1. NbZn (Cmcm): ML-DFT (r2SCAN) ε2 at 1 eV excluding the intraband (Drude) term 35
2. TiTaNb2C4 (P2/m): ML-DFT (r2SCAN) ε2 at 1 eV excluding the intraband (Drude) term 11
3. RuRh3Pt4 (C2/m): ML-DFT (r2SCAN) ε2 at 1 eV excluding the intraband (Drude) term 72
4. CaYAu2 (P-3m1): ML-DFT (r2SCAN) ε2 at 1 eV excluding the intraband (Drude) term 26
5. YPd2Cu (P4/mmm): ML-DFT (r2SCAN) ε2 at 1 eV excluding the intraband (Drude) term 29
6. Ag9Au2Sb (C2/m): ML-DFT (r2SCAN) ε2 at 1 eV excluding the intraband (Drude) term 44
7. AgAu4Zn3 (I4/mmm): ML-DFT (r2SCAN) ε2 at 1 eV excluding the intraband (Drude) term 17
8. V2Te (P4/nmm): ML-r2SCAN+rVV10 ε2 at 1 eV excluding the intraband (Drude) term 28
9. CaHfZn2 (P4/mmm): ML-DFT (r2SCAN) ε2 at 1 eV excluding the intraband (Drude) term 24
10. RhPt2Ga3 (Pmc21): ML-DFT (r2SCAN) ε2 at 1 eV excluding the intraband (Drude) term 30
11. Hf3Ni2 (P42/mnm): ML-DFT (r2SCAN) ε2 at 1 eV excluding the intraband (Drude) term 52
12. Ca2Au3Ga2 (C2/m): ML-DFT (r2SCAN) ε2 at 1 eV excluding the intraband (Drude) term 37
13. Y2TiZrAs4 (P2/m): ML-DFT (r2SCAN) ε2 at 1 eV excluding the intraband (Drude) term 11
14. Ca6Th6BiAuC5 (Cmcm): ML-DFT (r2SCAN) ε2 at 1 eV excluding the intraband (Drude) term 19
15. TmCoGa5 (P4/mmm): ML-DFT (r2SCAN) ε2 at 1 eV excluding the intraband (Drude) term 28
16. Tl3CuSe2S2 (I4mm): ML-r2SCAN+rVV10 ε2 at 1 eV excluding the intraband (Drude) term 10